Machine-learning estimates for real and hypothetical materials (not calculations).

Calculations on the NaSbO3–PbSnxTi1−xO3 (x = 0.5) heterointerface, strained to Ba0.5Pb0.5TiO3 (001) with an ML model of a dielectric-dependent hybrid+SOC (remark: this method failed a lab check) yield a conduction band offset ΔE_c (positive if lower in NaSbO3) of 1.72 eV.
Calculations on the NaNbO3–AgTaxSb1−xO3 (x = 0.25) heterointerface, strained to La0.5Y0.5ScO3 (001) with an ML model of a dielectric-dependent hybrid+SOC (remark: this method failed a lab check) yield a conduction band offset ΔE_c (positive if lower in NaNbO3) of -0.59 eV.
With an ML model of a dielectric-dependent hybrid+SOC, we obtain for the PbHfO3–PbTiO3 heterointerface, strained to PrScO3 (001) (remark: this method failed a lab check) a conduction band offset ΔE_c (positive if lower in PbHfO3) of -0.80 eV.
With an ML model of a dielectric-dependent hybrid+SOC, we obtain for the β-Al1.25In0.25Ga0.5O3–β-(AlxGa1−x)2O3 (x = 0.125) heterointerface, strained to β-AlGaO3 (001) (remark: this method failed a lab check) a conduction band offset ΔE_c (positive if lower in β-Al1.25In0.25Ga0.5O3) of -0.44 eV.
Calculations on the SrHfxTi1−xO3 (x = 0.5)–PbTiO3 heterointerface, strained to SrHf0.5Ti0.5O3 (001) with an ML model of a dielectric-dependent hybrid+SOC (remark: this method failed a lab check) yield a conduction band offset ΔE_c (positive if lower in SrHf0.5Ti0.5O3) of -1.01 eV.
Calculations on LaAl0.5Y0.5O3/LaGaO3 on SrTiO3(001) with an ML model of a dielectric-dependent hybrid+SOC (remark: this method failed a lab check) yield a conduction band offset ΔE_c (positive if lower in LaAl0.5Y0.5O3) of -1.11 eV.
Calculations on the SrxPb1−xSnO3 (x = 0.5)–BaxSr1−xZrO3 (x = 0.5) heterointerface, strained to SrTiO3 (001) with an ML model of a dielectric-dependent hybrid+SOC (remark: this method failed a lab check) yield a conduction band offset ΔE_c (positive if lower in Sr0.5Pb0.5SnO3) of 1.13 eV.
Calculations on the β-Ga2O3–β-(InxGa1−x)2O3 (x = 0.25) heterointerface, strained to β-AlIn0.25Ga0.75O3 (001) with an ML model of a dielectric-dependent hybrid+SOC (remark: this method failed a lab check) yield a conduction band offset ΔE_c (positive if lower in β-Ga2O3) of -0.36 eV.
With an ML model of a dielectric-dependent hybrid+SOC, we obtain for the AgNbO3–LaGaO3 heterointerface, strained to SrTiO3 (001) (remark: this method failed a lab check) a conduction band offset ΔE_c (positive if lower in AgNbO3) of 2.60 eV.
Calculations on the LaAlxY1−xO3 (x = 0.5)–SrxPb1−xSnO3 (x = 0.5) heterointerface, strained to BaSn0.75Ge0.25O3 (001) with an ML model of a dielectric-dependent hybrid+SOC (remark: this method failed a lab check) yield a conduction band offset ΔE_c (positive if lower in LaAl0.5Y0.5O3) of -2.97 eV.
With an ML model of a dielectric-dependent hybrid+SOC, we obtain for the β-Al0.25In0.5Ga1.25O3–β-(AlxIn1−x)2O3 (x = 0.75) heterointerface, strained to β-Al0.5Ga1.5O3 (010) (remark: this method failed a lab check) a conduction band offset ΔE_c (positive if lower in β-Al0.25In0.5Ga1.25O3) of 1.15 eV.
Calculations on the β-Al0.25In0.5Ga1.25O3–β-AlxIn1−xGaO3 (x = 0.75) heterointerface, strained to β-Al0.75Ga1.25O3 (010) with an ML model of a dielectric-dependent hybrid+SOC (remark: this method failed a lab check) yield a conduction band offset ΔE_c (positive if lower in β-Al0.25In0.5Ga1.25O3) of 0.89 eV.
With an ML model of a dielectric-dependent hybrid+SOC, we obtain for the LaxY1−xInO3 (x = 0.5)–SrxPb1−xSnO3 (x = 0.5) heterointerface, strained to YScO3 (001) (remark: this method failed a lab check) a conduction band offset ΔE_c (positive if lower in La0.5Y0.5InO3) of -1.26 eV.
With an ML model of a dielectric-dependent hybrid+SOC, we obtain for the AgTaO3–LaAlO3 heterointerface, strained to SrTiO3 (001) (remark: this method failed a lab check) a conduction band offset ΔE_c (positive if lower in AgTaO3) of 1.55 eV.
Calculations on the CaSnO3–PbHfxGe1−xO3 (x = 0.25) heterointerface, strained to Ba0.5Pb0.5Ti0.25Ge0.75O3 (001) with an ML model of a dielectric-dependent hybrid+SOC (remark: this method failed a lab check) yield a conduction band offset ΔE_c (positive if lower in CaSnO3) of -0.51 eV.
Calculations on the KNbO3–SrxPb1−xZrO3 (x = 0.5) heterointerface, strained to SrSnO3 (001) with an ML model of a dielectric-dependent hybrid+SOC (remark: this method failed a lab check) yield a conduction band offset ΔE_c (positive if lower in KNbO3) of 2.12 eV.
Calculations on the β-(AlxGa1−x)2O3 (x = 0.25)–β-(InxGa1−x)2O3 (x = 0.25) heterointerface, strained to β-Ga2O3 (−201) with an ML model of a dielectric-dependent hybrid+SOC (remark: this method failed a lab check) yield a conduction band offset ΔE_c (positive if lower in β-Al0.5Ga1.5O3) of -0.53 eV.
With an ML model of a dielectric-dependent hybrid+SOC, we obtain for K0.5Na0.5Ta0.5Nb0.5O3/K0.5Ag0.5TaO3 on NaSbO3(001) (remark: this method failed a lab check) a conduction band offset ΔE_c (positive if lower in K0.5Na0.5Ta0.5Nb0.5O3) of 0.30 eV.
Calculations on the KTaxSb1−xO3 (x = 0.75)–BaxPb1−xSnO3 (x = 0.5) heterointerface, strained to Ba0.5Ca0.5Zr0.75Ti0.25O3 (001) with an ML model of a dielectric-dependent hybrid+SOC (remark: this method failed a lab check) yield a conduction band offset ΔE_c (positive if lower in KTa0.75Sb0.25O3) of -0.60 eV.
Calculations on K0.5Ag0.5Ta0.5Nb0.5O3/NaSbO3 on Sr0.5Ca0.5HfO3(001) with an ML model of a dielectric-dependent hybrid+SOC (remark: this method failed a lab check) yield a conduction band offset ΔE_c (positive if lower in K0.5Ag0.5Ta0.5Nb0.5O3) of -1.06 eV.
With an ML model of a dielectric-dependent hybrid+SOC, we obtain for the LaInO3–LaxBi1−xInO3 (x = 0.5) heterointerface, strained to LaScO3 (001) (remark: this method failed a lab check) a conduction band offset ΔE_c (positive if lower in LaInO3) of -0.33 eV.
With an ML model of a dielectric-dependent hybrid+SOC, we obtain for the KNbO3–NaTaxNb1−xO3 (x = 0.25) heterointerface, strained to Ba0.5Pb0.5TiO3 (001) (remark: this method failed a lab check) a conduction band offset ΔE_c (positive if lower in KNbO3) of 0.38 eV.
Calculations on the BaSnO3–SrHfxTi1−xO3 (x = 0.5) heterointerface, strained to NdScO3 (001) with an ML model of a dielectric-dependent hybrid+SOC (remark: this method failed a lab check) yield a conduction band offset ΔE_c (positive if lower in BaSnO3) of 1.58 eV.
With an ML model of a dielectric-dependent hybrid+SOC, we obtain for PbHf0.25Ti0.75O3/BaTiO3 on AgNbO3(001) (remark: this method failed a lab check) a conduction band offset ΔE_c (positive if lower in PbHf0.25Ti0.75O3) of -0.01 eV.
With an ML model of a dielectric-dependent hybrid+SOC, we obtain for the β-Al1.25In0.25Ga0.5O3–β-(InxGa1−x)2O3 (x = 0.125) heterointerface, strained to β-Al0.75In0.5Ga0.75O3 (010) (remark: this method failed a lab check) a conduction band offset ΔE_c (positive if lower in β-Al1.25In0.25Ga0.5O3) of -0.91 eV.
With an ML model of a dielectric-dependent hybrid+SOC, we obtain for β-Al1.5Ga0.5O3/β-Al0.75In0.25GaO3 on β-Ga2O3(010) (remark: this method failed a lab check) a conduction band offset ΔE_c (positive if lower in β-Al1.5Ga0.5O3) of -0.95 eV.
With an ML model of a dielectric-dependent hybrid+SOC, we obtain for the BaxPb1−xHfO3 (x = 0.5)–KNbO3 heterointerface, strained to SrTiO3 (001) (remark: this method failed a lab check) a conduction band offset ΔE_c (positive if lower in Ba0.5Pb0.5HfO3) of -1.61 eV.
Calculations on the KTaxNb1−xO3 (x = 0.75)–CaxPb1−xSnO3 (x = 0.5) heterointerface, strained to AgTaO3 (001) with an ML model of a dielectric-dependent hybrid+SOC (remark: this method failed a lab check) yield a conduction band offset ΔE_c (positive if lower in KTa0.75Nb0.25O3) of 0.87 eV.
With an ML model of a dielectric-dependent hybrid+SOC, we obtain for the β-AlInxGa1−xO3 (x = 0.5)–β-Al1.25In0.25Ga0.5O3 heterointerface, strained to β-Sc2O3 (010) (remark: this method failed a lab check) a conduction band offset ΔE_c (positive if lower in β-AlIn0.5Ga0.5O3) of 0.70 eV.
With an ML model of a dielectric-dependent hybrid+SOC, we obtain for the SrZrxSn1−xO3 (x = 0.25)–PbZrxHf1−xO3 (x = 0.75) heterointerface, strained to PbZrO3 (001) (remark: this method failed a lab check) a conduction band offset ΔE_c (positive if lower in SrZr0.25Sn0.75O3) of -0.34 eV.
With an ML model of a dielectric-dependent hybrid+SOC, we obtain for Sr0.5Pb0.5Zr0.75Hf0.25O3/KTaO3 on PrScO3(001) (remark: this method failed a lab check) a conduction band offset ΔE_c (positive if lower in Sr0.5Pb0.5Zr0.75Hf0.25O3) of -1.38 eV.
With an ML model of a dielectric-dependent hybrid+SOC, we obtain for the LaLuO3–KTaxNb1−xO3 (x = 0.5) heterointerface, strained to LaLuO3 (001) (remark: this method failed a lab check) a conduction band offset ΔE_c (positive if lower in LaLuO3) of -3.68 eV.